All values below are estimates from a machine-learned model of what the named method would give, not calculations or measurements. Some random noise has been added.

ML-DFT-HSE06 | a nearest-neighbor V(Hf)–Na(Zr) pair in ordered Hf0.5Zr0.5O2 (Pc, monoclinic, modeled as an ordered alloy) | Eb (neutral pair from neutral constituents, > 0 is attractive) | 0.0 eV
In ML-DFT-HSE06, the pair binding energy for neutral pair from neutral constituents (positive = bound) associated with the As–H complex (As(O)–Hᵢ) in alpha-Al₂O₃ is 4.7 eV.
For Mn on Zr's site next to interstitial B in monoclinic ZrO2 (P21/c), we find the ML-DFT-HSE06 association energy for neutral pair from neutral constituents (isolated defects minus complex) to be 5.33 eV.
The table lists the ML-DFT-HSE06 association energy for neutral pair from neutral constituents (energy released on pairing) for a pair made of Zr substituting for W and Co substituting for W (Zr_{W}–Co_{W}) in 2H-WS₂ as 0.73 eV.
For a system consisting of nickel at a site normally held by W directly beside the hydrogen-on-Se substitution in single-layer WSe<sub>2</sub>, the ML-DFT-HSE06 binding energy (cost of moving the two defects far apart, all species neutral) is about 1.54 eV.
The table lists the ML-DFT-HSE06 binding energy (positive if they attract) (between neutral defects) for the Bi-Te pair (BiGa–TeN) in GaN as about 0.15 eV.
If ML-DFT-HSE06 is used for a nearest-neighbor S_i–Cu_Ti pair in anatase titanium dioxide, the resulting pairing energy for neutral pair from neutral constituents (isolated defects minus complex) is 2.1 eV.
For reference, the ML-DFT-HSE06 binding energy E<sub>b</sub> for neutral pair from neutral constituents (energy released on pairing) for a defect pair of substitutional Sn on the Ge site and substitutional Ti on the Ge site (SnGe–TiGe) in tetragonal germanium(IV) oxide is 0.3 eV.
With exchange and correlation described by ML-DFT-HSE06, the binding energy of the complex for neutral pair from neutral constituents (> 0 is attractive) for substitutional Bi on the O site neighboring a H interstitial in theta-aluminum oxide is 2.6 eV.
The ML-DFT-HSE06 result for the binding energy E$_{b}$ for neutral pair from neutral constituents (> 0 is attractive) of Nb on In's site next to Si on Ga's site in CuAu-I ordered InGaAs2 (P-4m2, an ordered alloy) is 0.3 eV.
For As_{O}-Cl_{O} in ZnO, ML-DFT-HSE06 gives the binding energy Eb for neutral defects (positive = bound) as 0.98 eV.
Based on ML-DFT-HSE06, the binding energy for neutral pair from neutral constituents (energy released on pairing) for a ruthenium substitutional on gallium complexed with a boron interstitial (Ru_Ga–B_i) in GaSb-I is estimated at 2.3 eV.
Note on the vacancy–Cr complex (V_Ca–Cr_i) in fluorite CaF2: binding energy (positive if they attract) (between neutral defects) with ML-DFT-HSE06 is 10.2 eV.
Method: ML-DFT-HSE06; property: binding energy (positive if they attract) (between neutral defects); structure: a vacant B site next to interstitial W in h-boron nitride; value: 8.3 eV.
Going by ML-DFT-HSE06, the binding energy for neutral defects (energy released on pairing) for the Ni-Ti pair (Ni_i–Ti_i) in zinc-blende CdTe (F-43m, cubic) should be 1.4 eV.
Turning to the Sb-Na pair (Sb_Ti–Na_i) in tetragonal strontium titanium oxide (I4/mcm), the ML-DFT-HSE06 binding energy (positive = bound) for neutral defects amounts to 0.3 eV.
As for the Si_{P}–O_{i} complex in 3C-GaP, the pair binding energy (neutral pair from neutral constituents, energy released on pairing) with ML-DFT-HSE06 comes out at 0.8 eV.
